Estimates for ideal, clean interfaces

| Crystal | Theory | Remark | Result |
|---|---|---|---|
| Nb3Pt(110) [Pm-3n]/Na2S5(001) [Pnma] junction | ML-r²SCAN+rVV10 | this method failed a lab check: work of separation | work of separation per unit area 3.6 J/m^2 |
| V3B2(110) [P4/mbm]/LaSeF(10-12) [P63/mmc] junction | ML-r²SCAN+rVV10 | this method failed a lab check: work of separation | work of separation per unit area 2.07 J/m^2 |
| Pm-3m K3OI(110) on P2/c InNbO4(110) | ML-r²SCAN+rVV10 | - | work of separation per unit area 0.64 J/m^2 |
| HoMg(110) [Pm-3m]/CdP2(100) [Pna21] junction | ML-r²SCAN+rVV10 | this method failed a lab check: work of separation | work of separation per unit area 1.83 J/m^2 |
| NdAlO3(10-14) [R-3c]/TiPtSn(110) [F-43m] junction | ML-r²SCAN+rVV10 | - | work of separation per unit area 1.79 J/m^2 |
| Ta2Se(001) [P4/nmm]/TlBiS2(10-14) [R-3m] junction | ML-r²SCAN+rVV10 | this method failed a lab check: work of separation | work of separation per unit area 0.38 J/m^2 |
| MnTe(0001) [P63/mmc]/Mg3Sb2(0001) [P-3m1] junction | ML-r²SCAN+rVV10 | - | work of separation per unit area 0.52 J/m^2 |
| GdTaO4(001) [P2/c]/ZnSnF6(01-12) [R-3] junction | ML-r²SCAN+rVV10 | - | work of separation per unit area 1.22 J/m^2 |
| Ni5Ge3(100) [C2]/AuSn(10-11) [P63/mmc] junction | ML-r²SCAN+rVV10 | - | work of separation per unit area 2.4 J/m^2 |
| ZrRu(111) [Pm-3m]/ZnF2(100) [P42/mnm] junction | ML-r²SCAN+rVV10 | this method failed a lab check: work of separation | work of separation per unit area 2.04 J/m^2 |
| ZrPtGe(100) [Pnma]/Sc2C(0001) [P-3m1] junction | ML-r²SCAN+rVV10 | - | work of separation per unit area 3.38 J/m^2 |
| Fe(111) [Im-3m]/Ta2C(0001) [P-3m1] junction | ML-r²SCAN+rVV10 | - | work of separation per unit area 4.58 J/m^2 |
| Y2Ti2O7(110) [Fd-3m]/PbF2(110) [Fm-3m] junction | ML-r²SCAN+rVV10 | - | work of separation per unit area 0.71 J/m^2 |
| Tm(10-10) [P63/mmc]/BaAg5(10-10) [P6/mmm] junction | ML-r²SCAN+rVV10 | - | work of separation per unit area 2.28 J/m^2 |
| CaSO4(010) [Cmcm]/CaZn2P2(0001) [P-3m1] junction | ML-r²SCAN+rVV10 | - | work of separation per unit area 0.31 J/m^2 |
| Al(111) on NaF(001) (rock salt structure) | ML-r²SCAN+rVV10 | this method failed a lab check: a work of adhesion's change between two substrates | interface separation energy 0.32 J/m^2 |